Estimates, from a fitted model

For each compound: ML-estimated Debye temperature [kelvin]; ML-estimated modulus of compression [GPa]; ML-estimated Young's modulus [gigapascals]; ML-estimated atomic volume [Å³]
SbAu2: 166 105 70 20
VFe1.1Sb0.98P0.02 (F-43m): 348 121 154 16.0
Zr3SiC2: 595 174 298 14.8
BaSmYAg2Te5: 182 39.3 54 31
InSbTe3: 150 33.4 35.9 31
La3Pt4Ge4: 232 130 101 21
ZrPd2Ga: 199 141 75 16.2
LaCuGe3 (No. 194): 296 86 108 19.6
Sr2InNi4P5: 317 85 116 17.4
Zn2PbBr4N4: 150 17.9 23.1 24
TbPd2AsSn: 234 106 98 19.3
Cu0.92Co2.0286Mn0.0414Te4: 210 74 72 21
TiPdP: 374 168 188 14.2
TbPtP: 267 132 143 18.8
Hf5Al4: 326 119 206 19.0
IF3: 174 13.5 22.8 17.3